CaLa4Zn7RhAu (space group P-6m2) by ML-DFT (r2SCAN) -> formation energy from the elements -0.47 eV atom⁻¹
Zr5BeSb3 (space group P63/mcm), (10-10) surface by ML-DFT (r2SCAN) -> work function Φ 4.09 eV
rhombohedral Eu3HfInGaN2 (space group R3) by ML-DFT (r2SCAN) -> B0 68 GPa
Hg0.1875Zn0.625Cd0.1875S0.4375Se0.5625–CdSe1−xTex (x = 0.3125) heterointerface, (001) orientation, at the in-plane lattice constant of InAs0.5P0.5 by ML-HSE06 + spin-orbit coupling (remark: this method failed a lab check) -> barrier height for electrons going from Hg0.1875Zn0.625Cd0.1875S0.4375Se0.5625 to CdSe0.6875Te0.3125 0.01 eV
film of MgCu2 on 3C-SiC(001) by ML-DFT (r2SCAN) -> specific interfacial energy 1.82 J m-2
Be3PdTe4 (space group P-4m2) by ML-r2SCAN+rVV10 -> B0 63 GPa
hexagonal PdPt3Be2 (space group P6/mmm), neutral Pt vacancy (VPt), Pt-rich limit by ML-DFT-PBEsol -> defect formation enthalpy ΔHf 1.86 eV
monoclinic C6H12ClNO3 (space group C2) by ML-r2SCAN+rVV10 -> shear modulus of elasticity 6.8 GPa
tetragonal AgGa2AsSe2 (space group I-4m2), Mg dopant on a Ga site (MgGa), under the most favorable growth conditions for the defect by ML-r2SCAN+rVV10 with HSE06 band edges (remark: further charges may be stable) -> defect formation energy at mid-gap 0.94 eV
amorphous Ga52Zr48 oxide by ML-r2SCAN+rVV10 (remark: a learned potential made the glass) -> formation energy relative to the pure elements -2.87 eV atom⁻¹
AgLaOS(001) (P4/nmm) on Ca3SnO(110) (Pm-3m) by ML-r2SCAN+rVV10 with HSE06 band edges -> barrier height for holes going from AgLaOS to Ca3SnO -2.32 eV
tetragonal disodium selenide (Na2Se) (space group P4/nmm) by ML-hybrid DFT (HSE06) -> predicted electronic band gap 2.81 eV
monoclinic LiLaNiWO6(010) (space group P2_1/m), from the bulk band edges by ML-r2SCAN+U -> E_vac − E_VBM 6.70 eV
β-Ga2O3–β-AlInxGa1−xO3 (x = 0.25) heterointerface, (010) orientation, at the in-plane lattice constant of β-Al0.25In0.5Ga1.25O3 by an ML model of a dielectric-dependent hybrid + spin-orbit coupling (remark: this method failed a lab check) -> barrier height for holes going from β-Ga2O3 to β-AlIn0.25Ga0.75O3 0.11 eV
tetragonal SbPaO4 (space group I4_1/amd) by ML-DFT (r2SCAN) -> formation energy from the elements -2.75 eV atom⁻¹
cubic BaMn3Ti4O12 (space group Im-3) by ML-DFT (r2SCAN) -> formation energy from the elements -2.93 eV atom⁻¹
Ir(001) on top of rock salt-structured NaF(110) by ML-r2SCAN+rVV10 with HSE06 band edges -> Schottky barrier to the conduction band 3.98 eV
amorphous Hf70Mo30 oxynitride with 50% N by ML-r2SCAN with HSE06's shift (remark: a learned potential made the glass; this method failed a lab check) -> predicted optical gap E_opt from Tauc extrapolation 2.94 eV
rhombohedral magnesium thioaluminate (MgAl2S4) (space group R-3m) by ML-DFT (r2SCAN) -> κL (avg., isotopically pure, 300 K, r2SCAN-BTE) 17.9 W m⁻¹ K⁻¹
InxGa1−xP (x = 0.5)–Al0.0625Ga0.9375As0.75P0.25 heterointerface, (001) orientation, at the in-plane lattice constant of GaAs by ML-HSE06 + spin-orbit coupling (remark: this method failed a lab check) -> barrier height for holes going from In0.5Ga0.5P to Al0.0625Ga0.9375As0.75P0.25 -0.36 eV
Al2Te3 (space group Fddd), Te migration by the vacancy mechanism, charge: -2, path: the easiest by ML-r2SCAN+rVV10 on a learned potential's paths -> migration barrier 1.20 eV
triclinic Na3CaMg5Al3P8 (space group P1) by ML-DFT (r2SCAN) -> predicted electronic band gap 2.07 eV
amorphous 38TiO2-35HfO2-27BaO (mol%) by ML-r2SCAN with HSE06's shift (remark: a learned potential made the glass; this method failed a lab check) -> predicted optical gap E_opt from Tauc extrapolation 4.55 eV
orthorhombic CsRb2MgH5(105) (space group Immm) by ML-r2SCAN+rVV10 -> specific surface energy 0.32 J m-2